Machine-learning estimates (not first-principles results)

compound; symmetry; method; result
triclinic C₁₀H₁₆ClN₂S₄Bi; P1̄, No. 2; ML-r2SCAN+rVV10; estimated band gap 3.17 eV
cubic Pd₃CdB; Pm3̄m, No. 221; ML-r2SCAN, quasi-harmonic to first order; α_V/3 at 300 K (r2SCAN) 13.1 10⁻⁶/K